Estimated by a model fitted to DFT

Task: estimate the estimated r2SCAN+rVV10 result for I4/mcm Ta2Si(101) on I4/mcm Ir3Si(101).
Answer: ideal work of separation 5.23 J/m2

Q: What does estimated r2SCAN+rVV10 give for Cu (100) on a BiGaO3 (100) substrate (remark: this method failed a lab check: work of separation)?
A: The ideal work of separation is 1.26 J/m2.

Task: estimate the estimated r2SCAN+rVV10 result for KO (010) on a Ca3GeO (121) substrate.
Answer: ideal work of separation 0.73 J/m2

Q: What does estimated r2SCAN+rVV10 give for I41/amd Mo2N(001) on P4/mmm BaNb7O9(001)?
A: The ideal work of separation is 2.82 J/m2.